Estimates, from a fitted model

# ML-estimated longitudinal acoustic velocity [km s⁻¹]; ML-estimated nanoindentation hardness [GPa]
Sr4Eu6Sb4O13 | 4.32, 4.76
CsMo2O12P3 | 5.6, 8.1
CuGeS2 | 5.1, 3.90
BaZn2SeO6 | 4.75, 4.50
CdSnSb2 | 3.49, 2.15
SbPPd5 | 4.40, 4.09
Rh0.95Pd0.05 | 5.8, 1.18
Ca0.95Sr0.05Mg2Sb2 (P-3m1) | 4.42, 2.73
Sr3Cr2Si3O12 | 7.3, 13.0
CsAg3Ge3F16 | 3.25, 1.84
NaTl2I3 | 2.09, 0.325
Al0.85Co0.15 | 7.2, 5.2
AlSiS | 5.7, 4.13
LuNi0.93Co0.07Sb | 4.48, 6.6
GaAg17Sn2Te2Se12 | 2.95, 0.95
NiPd3 | 4.84, 1.41
CoLuClO (P4/nmm) | 4.15, 4.62
Sc3Ga5O12 | 7.7, 14.7
P2CSe | 3.26, 2.71
Ba0.42Ni4Sb4.1Sn7.9 | 4.15, 3.97
V3Ru2 (P4/mbm) | 6.3, 6.3
Er0.98Y0.02 (P63/mmc) | 3.11, 0.51
Zr1.12Ir0.98Sb0.864Sn0.036 (F-43m) | 4.71, 8.1
Ba3C2Se3O16 | 4.26, 2.43